Surrogate-model predictions

Compound & Symmetry & System & Functional & Result \\
\hline
BiGe2 & P6222 & (10-11) surface & an ML model of the study of adsorption in HSE06 (starting from r²SCAN's structures) & adsorption energy E$_{ads}$ of CO calculated with the HSE06 hybrid functional -0.27 eV \\
(100)-oriented Pd$_{3}$La$_{3}$Sb$_{4}$ surface & I-43d, cubic & - & ML-BEEF-vdW, on RPBE's structures & adsorption energy ΔE_O calculated with the BEEF-vdW functional -1.16 eV \\
Co4NiRh & P-6 & (10-10) surface & ML-RPBE & ΔE_C (RPBE) 2.03 eV \\
KSrSe2 & P63/mmc & (0001) surface & an ML model of the study of adsorption in HSE06+D4 (starting from r²SCAN's structures) & CO adsorption energy (HSE06+D4) -0.47 eV \\